Machine-learning estimates, not calculations

## CuAlS2(110) (I-42d)/LiB3O5(100) (Pna21) interface
surrogate r2SCAN+rVV10 results
work of separation: 1.02 J/m^2

## Ni(100) (Fm-3m)/Ca(110) (Fm-3m) interface
surrogate r2SCAN+rVV10 results
work of separation: 2.62 J/m^2

## LaCuO3(01-12) (R-3c)/TbHg(100) (Pm-3m) interface
surrogate r2SCAN+rVV10 results
work of separation: 7.06 J/m^2

## CdF2(111) (Fm-3m)/SrTiO3(100) (Pm-3m) interface
surrogate r2SCAN+rVV10 results
work of separation: 0.86 J/m^2